Surrogate-model predictions

Crystal; Theory; Remark; Work of separation [J/m^2]
R-3m NaYS2(0001) with a Cmcm CaAg(010) overlayer; estimated r2SCAN+rVV10; this method failed a lab check: work of separation; 0.6
Pmc2_1 InGaN2(010) [wurtzite (10-10)] with a P6/mmm YSi2(11-20) overlayer; estimated r2SCAN+rVV10; this method failed a lab check: work of separation; 1.96
P6_3/mmc Lu(10-10) with a P4/mmm MnGa(001) overlayer; estimated r2SCAN+rVV10; -; 3.34
P2/c InTaO4(010) with a Fm-3m Cu(110) overlayer; estimated r2SCAN+rVV10; this method failed a lab check: work of separation; 1.44
Pm-3m Pd3Sn(111) with a P2_1/c MoO2(10-1) overlayer; estimated r2SCAN+rVV10; -; 1.15
Pm-3m RbAu(110) with a Pmn2_1 Te2SO7(010) overlayer; estimated r2SCAN+rVV10; -; 0.41
Pnma PtSi(101) with a P6_3/mmc Ru(10-10) overlayer; estimated r2SCAN+rVV10; -; 4.46
Fm-3m CoSi2(110) with a Fd-3m LuIr2(100) overlayer; estimated r2SCAN+rVV10; -; 3.91